# Machine-learning estimates for materials that may not exist (not simulated directly)

Within ML-DFT-HSE06, Rb2KLaBr6 [P21/c] is found to have an estimated band gap of 5.90 eV.

C18H14Cl2O4S [P-1] was studied in ML-DFT-HSE06, where its estimated band gap equals 4.15 eV.

HgBe2Te3 [Imm2] was studied in ML-evGW0, where its estimated band gap equals 2.36 eV.

Within ML-DFT-HSE06, Cu2ZnGeTeS3 [P1] is found to have an estimated band gap of 1.45 eV.

Ba3CrSn2O9 [C2/m] was studied in ML-DFT-HSE06, where its estimated band gap equals 2.16 eV.

Ba3Ga4Se [I4/mcm] was studied in ML-DFT-HSE06, where its estimated band gap equals 0.00 eV.

Within ML-evGW0, Sc3AlTe6 [R3] is found to have an estimated band gap of 1.34 eV.

Within ML-DD-r2SCANH with spin-orbit coupling, Sr2GeO4 [P42/ncm] is found to have an estimated band gap of 6.23 eV.